Compound  Functional  Remark  Work of separation (WoS) [J m-2]
TaSi2(0001) (C40 structure) covered by Mo(110)  ML-r2SCAN+rVV10  this method failed a lab check  5.2
HfO2(210) (polar orthorhombic hafnia structure) covered by TiAl(101)  ML-r2SCAN+rVV10  this method failed a lab check  1.7